Q: What does an ML model of a dielectric-dependent hybrid with spin–orbit coupling give for the β-In0.25Al0.75GaO3–β-Al0.5In0.25Ga1.25O3 heterointerface, pseudomorphic on β-AlGaO3(010) (remark: this method failed a lab check)?
A: The ΔEv (β-Al0.75In0.25GaO3 relative to β-Al0.5In0.25Ga1.25O3) is -0.1 eV.

Q: What does ML-r²SCAN+U+rVV10 give for K2Co(Te2S4)2·6H2O (P21/c)?
A: The effective hole mass is 5 m_0.